Predictions of a model fitted to DFT for possibly hypothetical materials (not simulated directly).

We ran ML-r2SCAN+rVV10 on Mg (0001) on NiSi₂ (111) (remark: this method failed a lab check) and found that its reversible work per unit area to separate the interface into two free surfaces is 1.77 J m⁻².
When Ca2Gd2O5 (space group P-3) is calculated with ML-DFT-PBEsol, the formation enthalpy is -3.23 eV atom⁻¹.
When AuRh on amorphous SiO2 is calculated with ML-DFT-r2SCAN (remark: a learned potential made the glass; this method failed a lab check), the effective work function (EWF) is 4.84 eV.
When TaBeB (space group P63/mmc) is calculated with ML-DFT-PBEsol, the intrinsic resistivity at 300 K is 9.3 μΩ cm.
When Sn-As glass (33 at.% As, balance Sn) is calculated with ML-DFT-r2SCAN (remark: a learned potential made the glass), the zero-frequency dielectric constant is 29.4.
When Cr16H15FN2Au (space group C2/c) is calculated with ML-DFT-HSE06, the estimated band gap is 0.00 eV.
We ran ML-r2SCAN with HSE06's shift on amorphous Se-Ge-Te-Sb (34 at.% Ge, 19 at.% Te and 8 at.% Sb, balance Se) (remark: a learned potential made the glass; this method failed a lab check) and found that its estimated Tauc optical gap is 0.88 eV.
We ran ML-DFT-r2SCAN on LaOS (space group Cmce) and found that its ε_inf is 5.43.